Output of a DFT surrogate for materials that may not exist (not simulated directly).

We ran ML-DFT (r2SCAN) on Er2ZnS4 in Fd-3m (at 300 K) and found that its frequency ω at which the normalized cumulative κL reaches 90% is 86 1/cm. We ran ML-r2SCAN+rVV10 on ZrSnO3 in R-3 (at 300 K) and found that its frequency ω at which the normalized cumulative κL reaches 90% is 115 1/cm. When Sm4Gd2Po3O6 in P-3m1 (at 300 K) is calculated with ML-DFT (r2SCAN), the frequency ω at which the normalized cumulative κL reaches 90% is 175 1/cm. We ran ML-DFT (r2SCAN) on In8Cu7AgSe16 in C2 (at 300 K) and found that its frequency ω at which the normalized cumulative κL reaches 90% is 54 1/cm. We ran ML-DFT (r2SCAN) on K2B12H12 in Fm-3 (at 300 K) and found that its frequency ω at which the normalized cumulative κL reaches 90% is 95 1/cm. We ran ML-DFT (r2SCAN) on La3MnAlS7 in P63 (at 300 K) and found that its frequency ω at which the normalized cumulative κL reaches 90% is 87 1/cm. When FrSi(P2O7)F in P21 (at 300 K) is calculated with ML-DFT (r2SCAN), the frequency ω at which the normalized cumulative κL reaches 90% is 497 1/cm. We ran ML-r2SCAN+U on Ca2MgCoF8 in Cmmm (at 300 K) and found that its frequency ω at which the normalized cumulative κL reaches 90% is 240 1/cm. When FrTbCdTe3 in Cmcm (at 300 K) is calculated with ML-r2SCAN+rVV10, the frequency ω at which the normalized cumulative κL reaches 90% is 78 1/cm. We ran ML-r2SCAN+rVV10 on Rb2ZnGe5P5 in P1 (at 300 K) and found that its frequency ω at which the normalized cumulative κL reaches 90% is 115 1/cm. When C36H30N4 in P-1 (at 300 K) is calculated with ML-r2SCAN+rVV10, the frequency ω at which the normalized cumulative κL reaches 90% is 142 1/cm. We ran ML-DFT (r2SCAN) on SrSi2O5 in C2/c (at 300 K) and found that its frequency ω at which the normalized cumulative κL reaches 90% is 375 1/cm.